Estimates, from a fitted model

Columns: ML-estimated tensile modulus [GPa]; ML-estimated volume per atom [Å³ per atom]; ML-estimated rigidity modulus [GPa]; ML-estimated bulk modulus [GPa]
Si0.88Ge0.12 | 145 20.3 61 90
AsCoTi | 242 13.64 90 170
CeW<sub>2</sub> | 123 20.4 46 150
Mg2.99Y0.01Ge1.32Bi0.68 | 66 23.1 27 48
Rb<sub>2</sub>MgGeO<sub>4</sub> | 65 16.85 25 57
W<sub>0.3</sub>Mo<sub>0.7</sub>C<sub>1.007</sub> | 598 10.30 270 370
tetragonal Ta<sub>4</sub>Zn<sub>4</sub>Ge<sub>7</sub> (I4/mmm) | 208 16.06 80 140
O6Ge5 | 79 14.50 33 49
Mo<sub>2</sub>SeO<sub>7</sub> | 62 13.98 24 46
Co2FeC4 (Immm) | 279 8.64 110 230
Hf<sub>5</sub>Si<sub>3</sub> | 238 18.22 100 150
Lu<sub>3</sub>Al<sub>3</sub>CoGe<sub>2</sub>C<sub>3</sub> | 211 14.87 90 130
H<sub>2</sub>Si<sub>6</sub>O<sub>3</sub>Cr<sub>3</sub> | 155 12.56 62 90
Zr<sub>0.5</sub>Y<sub>0.5</sub>Co<sub>1.88</sub>Sn | 167 16.23 65 140
Hf<sub>0.1</sub>Nb<sub>0.9</sub>B<sub>2</sub> | 532 9.09 220 290
cubic HfNbNiTiVC<sub>5</sub> (Fm-3m) | 366 10.45 150 250